Estimated by a model fitted to DFT

m-HfO2, Cu interstitial beside Ti at a Hf site by ML-predicted HSE06 => binding energy (positive if they attract) (Ti_Hf(0) + Cu_i(+2) → Ti_Hf–Cu_i(+2)) 0.39 eV
alpha-Al2O3, C on the O sublattice next to Ta substituting for Al by surrogate HSE06 => binding energy when E_F lies at mid-gap 2.42 eV
4H-SiC (space group P63mc), diffusion of interstitial vanadium, neutral charge state by surrogate r²SCAN => migration barrier 2.78 eV